Surrogate-model predictions

crystal, theory, work per unit area to separate the interface into two free surfaces [J m-2]
I41/amd Mo2N(001) on P42/mnm CrO2(100), ML-predicted r²SCAN+rVV10, 2.81